Predictions of a model fitted to DFT (not calculations).

Formula; Method; Remark; Electron Schottky barrier [eV]
Zr5Pb3/Si(100) Schottky junction; ML-r2SCAN with HSE06 band edges; this method failed a lab check; 0.3
LaIr5/AlN(10-10) Schottky junction; ML-r2SCAN with HSE06 band edges; this method failed a lab check; 3.1
Mo2N/GaN(000-1) Schottky junction; ML-r2SCAN with HSE06 band edges; this method failed a lab check; 1.4
Pt2Si/α-Ga2O3(0001) Schottky junction; ML-r2SCAN with HSE06 band edges; this method failed a lab check; 0.9
V2AlC/InAlAs2(001) Schottky junction; ML-r2SCAN with HSE06 band edges; this method failed a lab check; 0.4
VPd3/α-Ga2O3(11-20) Schottky junction; ML-r2SCAN with HSE06 band edges; this method failed a lab check; 0.8
Er2Pt/4H-SiC(000-1) Schottky junction; ML-r2SCAN with HSE06 band edges; "this method failed a lab check; 4f levels left out"; 1.7
IrGa on AlSb(001); ML-r2SCAN with HSE06 band edges; this method failed a lab check; 1.0
Mo3Si/AlGaN2(000-1) Schottky junction; ML-r2SCAN with HSE06 band edges; this method failed a lab check; 1.5
V3Si/InAs(100) Schottky junction; ML-r2SCAN with HSE06 band edges; this method failed a lab check; -0.3
La3In/AlN(0001) Schottky junction; ML-r2SCAN with HSE06 band edges; this method failed a lab check; 2.4
YGa6/InAlP2(001) Schottky junction; ML-r2SCAN with HSE06 band edges; this method failed a lab check; 0.9
PdSn4/CdS(10-10) Schottky junction; ML-r2SCAN with HSE06 band edges; this method failed a lab check; 0.2
CaAl2 on Si(001); ML-r2SCAN with HSE06 band edges; this method failed a lab check; 0.3
PtSn4/H-terminated diamond(100) Schottky junction; ML-r2SCAN with HSE06 band edges; this method failed a lab check; 4.9
Ru2Si/SiGe(100) Schottky junction; ML-r2SCAN with HSE06 band edges; this method failed a lab check; 0.8
W2B/AlSb(001) Schottky junction; ML-r2SCAN with HSE06 band edges; this method failed a lab check; 0.9
Mo3Ga on ZnO(000-1); ML-r2SCAN with HSE06 band edges; this method failed a lab check; 0.1
Pd2As on AlAs(001); ML-r2SCAN with HSE06 band edges; this method failed a lab check; 1.0
Ti2Pd/AlSb(001) Schottky junction; ML-r2SCAN with HSE06 band edges; this method failed a lab check; 0.9
IrSi/diamond(100) Schottky junction; ML-r2SCAN with HSE06 band edges; this method failed a lab check; 4.8
Pt7Cu/Si(111) Schottky junction, with Pt segregation; ML-r2SCAN with HSE06 band edges; this method failed a lab check; 0.7
TaPt3/Si(100) Schottky junction, with C segregation; ML-r2SCAN with HSE06 band edges; this method failed a lab check; 0.6
NbB2/c-BN(001) Schottky junction; ML-r2SCAN with HSE06 band edges; this method failed a lab check; 2.8